Estimated by a model fitted to DFT

| Compound | Functional | Remark | Work of separation W_sep [J m-2] |
|---|---|---|---|
| orthorhombic NiSb2(010)/tetragonal Mo3B2(100) | ML-estimated r2SCAN+rVV10 | - | 2.84 |
| tetragonal TiSb2(101)/orthorhombic SrBi2Ta2O9(100) | ML-estimated r2SCAN+rVV10 | this method failed a lab check: work of separation | 1.6 |
| Pm-3m TmTl(110) on P-4m2 InGaAs2(100) [zincblende (110)] | ML-estimated r2SCAN+rVV10 | this method failed a lab check: work of separation | 1.59 |
| hexagonal PtSb(10-10)/orthorhombic KCuO2(010) | ML-estimated r2SCAN+rVV10 | this method failed a lab check: work of separation | 0.43 |
| I4/mcm Ta2B(211) on Fm-3m NaBr(100) | ML-estimated r2SCAN+rVV10 | this method failed a lab check: work of separation | 0.65 |
| Pm-3m LaZn(110) on I4/mmm Y2BiO2(101) | ML-estimated r2SCAN+rVV10 | - | 1.79 |
| hexagonal Ti3Se4(10-10)/cubic SrCl2(110) | ML-estimated r2SCAN+rVV10 | this method failed a lab check: work of separation | 0.89 |
| F-43m TmNiSb(110) on Immm RbO(011) | ML-estimated r2SCAN+rVV10 | - | 0.67 |
| hexagonal Ti(0001)/cubic Sc3InN(110) | ML-estimated r2SCAN+rVV10 | - | 2.45 |
| Fm-3m Co2MnSi(110) on I-42d CuInS2(110) | ML-estimated r2SCAN+rVV10 | this method failed a lab check: work of separation | 1.78 |
| Amm2 La4O4Se3(100) on F-43m CuI(100) | ML-estimated r2SCAN+rVV10 | - | 0.47 |
| Tl(0001) in contact with Mo2N(001) | ML-estimated r2SCAN+rVV10 | this method has passed no lab check, and failed one on pairs that react | 1.61 |